Surrogate-model predictions for materials that may not exist:

Compound  Space group  Case  Theory  Result
Mn$_{14}$ZnAs$_{6}$H$_{6}$O$_{37}$  C2/c  300 K  ML-r²SCAN+U  phonon thermal conductivity of the isotopically pure crystal 2.3 W/(m K)
KNaFeRhO$_{4}$  P-1  temperature: 300  ML-r²SCAN  directionally averaged lattice thermal conductivity κ$_{l}$ at 300 K for a monoisotopic composition (Peierls–Boltzmann equation, r2SCAN) 7 W/(m K)
Zn2CdTe3  Fdd2  temperature: 300  ML-r²SCAN  directionally averaged lattice thermal conductivity κ$_{l}$ at 300 K for a monoisotopic composition (Peierls–Boltzmann equation, r2SCAN) 6 W/(m K)
C11H15Cl2N2O3Re  P21  at 300 K  ML-r²SCAN+rVV10  phonon thermal conductivity of the isotopically pure crystal 1.0 W/(m K)
TaAt$_{2}$  P-3m1  300 K  ML-r²SCAN+rVV10  phonon thermal conductivity of the isotopically pure crystal 4 W/(m K)
SbCrSnS6  P42nm  at 300 K  ML-r²SCAN+U  phonon thermal conductivity of the isotopically pure crystal 11 W/(m K)
Lu$_{3}$BiO$_{3}$  C2/m  300 K  ML-r²SCAN  phonon thermal conductivity of the isotopically pure crystal 1.8 W/(m K)
NaInHfTeSe$_{6}$  C2  temperature: 300  ML-r²SCAN+rVV10  directionally averaged lattice thermal conductivity κ$_{l}$ at 300 K for a monoisotopic composition (Peierls–Boltzmann equation, r2SCAN) 1.1 W/(m K)
SeBaO$_{3}$  P4$_{2}$/m  300 K  ML-r²SCAN+U  phonon thermal conductivity of the isotopically pure crystal 1.8 W/(m K)
RbScZnTe$_{3}$  Cmcm  300 K  ML-r²SCAN+rVV10  phonon thermal conductivity of the isotopically pure crystal 1.3 W/(m K)
FeTiTe  F-43m  -  ML-r²SCAN  directionally averaged lattice thermal conductivity κ$_{l}$ at 300 K for a monoisotopic composition (Peierls–Boltzmann equation, r2SCAN) 27 W/(m K)
BaAm$_{2}$Cr$_{2}$Pb$_{3}$O$_{12}$  R-3c  300 K  ML-r²SCAN  phonon thermal conductivity of the isotopically pure crystal 1.8 W/(m K)
Sr2ZnP2  Ibam  at 300 K  ML-r²SCAN+rVV10  phonon thermal conductivity of the isotopically pure crystal 3.0 W/(m K)
Sr$_{6}$Ca$_{7}$La$_{6}$Be$_{2}$Sb$_{4}$P$_{12}$  P1  300 K  ML-r²SCAN  phonon thermal conductivity of the isotopically pure crystal 1.8 W/(m K)
SrLa$_{2}$O$_{4}$  Fd-3m  300 K  ML-r²SCAN  phonon thermal conductivity of the isotopically pure crystal 8 W/(m K)
monoclinic Be1 Bi2 O9 Ta1 V1  Cm  -  ML-r²SCAN  directionally averaged lattice thermal conductivity κ$_{l}$ at 300 K for a monoisotopic composition (Peierls–Boltzmann equation, r2SCAN) 1.8 W/(m K)